ML-r²SCAN+rVV10 gives a film of bcc niobium(100) on orthorhombic YCuS₂(001), lattice match 2 an interface dipole of -0.54 eV.